crystal & space group & theory & remark & estimated band gap [eV] \\
\hline
Er$_{2}$MnS & Cmcm & ML-DFT-r2SCAN & 4f levels left out & 0.00 \\